Surrogate-model predictions

- monoclinic HfO2 (P21/c), Mn at a Hf site paired with a Cr_i interstitial: estimated HSE06 energy lowering upon pairing, Mn_Hf(-1) + Cr_i(+3) → Mn_Hf–Cr_i(+2) 1.8 eV